Li2AlRhSe4 [P-3m1] by ML-r2SCAN+U -> estimated band gap 1.22 eV